Estimates for ideal, clean interfaces

Pnma Cr3C(001) on P-62m Pd2Si(10-10) by ML-estimated r2SCAN+rVV10 → work of separation 4.6 J/m²
hexagonal Zr(10-11) grown on cubic MgAl2O4(110) by ML-estimated r2SCAN+rVV10 (remark: this method failed a lab check: work of separation) → work of separation 2.2 J/m²
hexagonal NbB2(0001) grown on hexagonal NiSb(0001) by ML-estimated r2SCAN+rVV10 → work of separation 4.3 J/m²
rhombohedral LaAlO3(10-14) grown on cubic KMgF3(110) by ML-estimated r2SCAN+rVV10 → work of separation 2.5 J/m²
hexagonal TaS2(0001) grown on cubic MgO(100) by ML-estimated r2SCAN+rVV10 (remark: this method failed a lab check: work of separation) → work of separation 0.7 J/m²
monoclinic As2S3(010) grown on tetragonal Cu2HgSiTe4(110) by ML-estimated r2SCAN+rVV10 → work of separation 0.4 J/m²
cubic AuZn(100) grown on cubic NaCl(110) by ML-estimated r2SCAN+rVV10 (remark: this method failed a lab check: work of separation) → work of separation 0.5 J/m²
hexagonal SrPd5(0001) grown on cubic NbRh3(110) by ML-estimated r2SCAN+rVV10 → work of separation 4.5 J/m²
tetragonal Pb2ZrTiO6(110) [perovskite (100)] grown on rhombohedral Al2O3(0001) by ML-estimated r2SCAN+rVV10 → work of separation 2 J/m²
P6/mmm HfB2(10-11) on R-3c Ni3C(01-12) by ML-estimated r2SCAN+rVV10 → work of separation 4.3 J/m²
Mo(110)/KBr(110) (rock salt structure) interface by ML-estimated r2SCAN+rVV10 (remark: this method failed a lab check: a work of adhesion's change between two substrates) → work of separation 0.6 J/m²
cubic Rh(110) grown on cubic Na(110) by ML-estimated r2SCAN+rVV10 → work of separation 1.9 J/m²
cubic Co2FeAl(110) grown on orthorhombic OsAs2(010) by ML-estimated r2SCAN+rVV10 (remark: this method failed a lab check: work of separation) → work of separation 3 J/m²
cubic TiW(110) [bcc (110)] grown on tetragonal ZrSiO4(100) by ML-estimated r2SCAN+rVV10 (remark: this method failed a lab check: work of separation) → work of separation 1.8 J/m²
hexagonal Tm(0001) grown on hexagonal Ti2InN(10-10) by ML-estimated r2SCAN+rVV10 → work of separation 2.4 J/m²
tetragonal TiH2(112) grown on hexagonal La10Si8O3(10-10) by ML-estimated r2SCAN+rVV10 → work of separation 2 J/m²
tetragonal FePt(001) grown on cubic TiPtSn(100) by ML-estimated r2SCAN+rVV10 (remark: this method failed a lab check: work of separation) → work of separation 3.8 J/m²
Pbcn Rh2O3(001) on F-43m CdSe(110) by ML-estimated r2SCAN+rVV10 → work of separation 1.1 J/m²
orthorhombic YGe(010) grown on trigonal V6C5(0001) by ML-estimated r2SCAN+rVV10 → work of separation 3.3 J/m²
hexagonal HfB2(10-11) grown on cubic AgI(111)B by ML-estimated r2SCAN+rVV10 (remark: this method failed a lab check: work of separation) → work of separation 1.3 J/m²
rhombohedral CaPtF6(01-12) grown on tetragonal AgAlSe2(103) by ML-estimated r2SCAN+rVV10 → work of separation 0.6 J/m²
Fd-3m LaRu2(100) on Pnma TiSi(001) by ML-estimated r2SCAN+rVV10 → work of separation 3.7 J/m²
tetragonal BaNb7O9(001) grown on cubic NdSe(100) by ML-estimated r2SCAN+rVV10 → work of separation 2 J/m²
P-4m2 AlInP2(100) [zincblende (110)] on P63/mmc BN(0001) by ML-estimated r2SCAN+rVV10 → work of separation 0.3 J/m²
rhombohedral Sb(0001) grown on cubic NdZn(110) by ML-estimated r2SCAN+rVV10 → work of separation 1.4 J/m²
hexagonal WB2(0001) grown on orthorhombic Pd7Se4(110) by ML-estimated r2SCAN+rVV10 → work of separation 4.1 J/m²
P63/mmc Pm(0001) on P4/nmm LaOF(101) by ML-estimated r2SCAN+rVV10 (remark: this method failed a lab check: work of separation) → work of separation 1.2 J/m²
Pm-3m LaSn3(100) on Pnma TiSi(110) by ML-estimated r2SCAN+rVV10 → work of separation 1.8 J/m²
cubic CaF2(111) grown on tetragonal Bi2O2Te(101) by ML-estimated r2SCAN+rVV10 → work of separation 0.3 J/m²
P42/mnm Ti2N(111) on P-6m2 LiPd(0001) by ML-estimated r2SCAN+rVV10 → work of separation 3.7 J/m²